cubic TiC(100) on cubic CdTe(110) / ML-r²SCAN+rVV10 with HSE06 band edges (remark: this method failed a lab check) / Schottky barrier to the conduction band 0.6 eV
Ga3InN4 [Cm], interstitial N / ML-r²SCAN with HSE06 band edges (remark: further charges may be stable) / (0/1−) defect level above the top of the valence band 2.0 eV